Machine-learning estimates, not calculations

4H-SiC, Ga substituting for C next to an extra, interstitial F atom
functional: surrogate HSE06
binding energy associated with Ga_C(-1) + F_i(-1) → Ga_C–F_i(-2): -0.1 eV

diamond, Si_C substitutional defect and Li at an interstitial site side by side
functional: ML-estimated HSE06
binding energy evaluated at mid-gap: 0.22 eV

InGaZnO4 (P2/m), 1NN complex of the Mg-on-Zn substitution with interstitial Cr, an ordered alloy
functional: ML-predicted HSE06
binding energy of the pair in charge state +2: 0.05 eV

bixbyite In2O3 (Ia-3), B on the In site paired with Nb at an In site
functional: ML-HSE06
energy released by the reaction B_In(+1) + Nb_In(+2) → B_In–Nb_In(+3): -0.09 eV

β-Ga2O3, Mo occupying one Ga site next to the C-on-Ga substitution
functional: ML-predicted HSE06
binding energy of the +2 complex: 0.19 eV

fluorite CaF2, complex of Sn substituting for Ca and substitutional Ta on the Ca sublattice
functional: ML-predicted HSE06
binding energy of the pair in charge state -2: 1.35 eV

zinc-blende InP, Ga_P-N_P complex
functional: estimated HSE06
binding energy of the +2 complex: 0.46 eV

zinc-blende SiGe, extra Cr atom between lattice sites next to an extra Mn atom between lattice sites, an ordered alloy
functional: surrogate HSE06
complex binding energy for total charge +2: 0.41 eV

θ-Al2O3, complex of a single Be atom replacing Al and a single Si atom replacing Al at nearest-neighbour separation
functional: estimated HSE06
binding energy (positive if they attract) (Be_Al(-1) + Si_Al(+1) → Be_Al–Si_Al(0)): 0.58 eV

h-BN (P63/mmc), complex of the Nb_B substitutional defect and one C atom in place of a host B atom at nearest-neighbour separation
functional: ML-HSE06
binding energy with pair and constituents neutral: 0.83 eV

quartz-type GeO2, nearest-neighbor pair of substitutional S on the O sublattice and Al in place of one Ge atom
functional: estimated HSE06
complex binding energy with E_F at the host's own trapped hole's level: 3.17 eV

zinc-blende GaAs, F substituting for As next to S substituting for As
functional: ML-predicted HSE06
pair binding energy at total charge +3: -0.31 eV

alpha-Ge, Sr-on-Ge substitution and O occupying one Ge site side by side
functional: ML-estimated HSE06
complex binding energy with E_F at mid-gap: 2.9 eV

m-ZrO2, nearest-neighbor pair of a K_Zr substitution and gallium in place of one zirconium atom
functional: ML-predicted HSE06
complex binding energy for total charge -4: 0.19 eV

Hf0.5Zr0.5O2 in hafnia's polar orthorhombic form, with Hf and Zr in alternate (001) planes, vacancy of Zr next to interstitial F
functional: estimated HSE06
binding energy (positive if they attract) (v_Zr(-2) + F_i(-1) → v_Zr–F_i(-3)): 1.53 eV

rutile TiO2 (P42/mnm), Ca on Ti's site next to Si on O's site
functional: ML-HSE06
binding energy for Ca_Ti(-2) + Si_O(-1) → Ca_Ti–Si_O(-3): -0.18 eV

2H-MoS2 (P63/mmc), complex of substitutional Mn on the Mo sublattice and O at a S site
functional: estimated HSE06
complex binding energy, Mn_Mo(0) + O_S(0) → Mn_Mo–O_S(0): 0.09 eV

rutile SnO2 (P42/mnm), Nb on Sn's site next to P on O's site
functional: surrogate HSE06
defect-pair binding energy for Nb_Sn(+1) + P_O(0) → Nb_Sn–P_O(+1): 0.24 eV

α-BeO, Sc on the Be sublattice paired with a single Cu atom replacing Be at nearest-neighbour distance
functional: ML-HSE06
binding energy (Fermi level at the valence band's top): -0.34 eV

zinc-blende ZnS, Y occupying one Zn site in the first coordination shell of the Mg_Zn substitutional defect
functional: ML-predicted HSE06
binding energy associated with Mg_Zn(0) + Y_Zn(-1) → Mg_Zn–Y_Zn(-1): 0.08 eV

wurtzite ZnO, Na-on-Zn substitution in the first coordination shell of the Mn_Zn substitutional defect
functional: ML-predicted HSE06
binding energy of the complex formed via Mn_Zn(+3) + Na_Zn(-1) → Mn_Zn–Na_Zn(+2): 1.44 eV

rock-salt MgO, single Mn interstitial paired with substitutional Zn on the Mg site at nearest-neighbour distance
functional: ML-estimated HSE06
binding energy associated with Zn_Mg(+1) + Mn_i(+3) → Zn_Mg–Mn_i(+4): 0.13 eV

wurtzite GaN, nearest-neighbour pair of the Fe_Ga substitutional defect and the Ni interstitial
functional: surrogate HSE06
binding energy (positive if they attract) (between neutral defects): 0.52 eV

wurtzite AlN, W replacing an Al atom beside substitutional La on the Al sublattice
functional: estimated HSE06
energy lowering upon pairing, La_Al(0) + W_Al(-2) → La_Al–W_Al(-2): 0.56 eV

alpha-quartz SiO2 (P3221), complex of C replacing an O atom and a vacancy on the Si site
functional: surrogate HSE06
binding energy with the Fermi level at the conduction band's bottom: -3.27 eV

monoclinic HfO2 (P21/c), S replacing an O atom beside Be substituting for Hf
functional: ML-predicted HSE06
energy lowering upon pairing, Be_Hf(-2) + S_O(+2) → Be_Hf–S_O(0): 3.2 eV

CuAu-I ordered InGaAs2, substitutional Hf on the Ga site next to Sn occupying one In site, an ordered alloy
functional: surrogate HSE06
binding energy (positive if they attract) (Hf_Ga(+1) + Sn_In(+1) → Hf_Ga–Sn_In(+2)): -0.25 eV

beta-Si3N4 (P63/m), 1NN complex of P at a site normally held by Si with the Ge_Si substitutional defect
functional: ML-HSE06
binding energy (positive if they attract) (between neutral defects): 0.17 eV

bixbyite Y2O3, Ag on Y's site next to Zn on Y's site
functional: surrogate HSE06
stabilization energy of the pair in Ag_Y(0) + Zn_Y(-1) → Ag_Y–Zn_Y(-1): 0.82 eV

zircon (ZrSiO4), one Ta atom in place of a host Zr atom and the Y-on-Zr substitution side by side
functional: estimated HSE06
binding energy for Ta_Zr(0) + Y_Zr(-1) → Ta_Zr–Y_Zr(-1): 0.08 eV

ZnTe (F-43m), Ni_Zn-F_i complex
functional: estimated HSE06
pair binding energy at total charge 0: 0.2 eV

2H-WSe2 (P63/mmc), Ga on W's site next to interstitial F
functional: ML-predicted HSE06
energy gain upon Ga_W(-1) + F_i(-1) → Ga_W–F_i(-2): -0.23 eV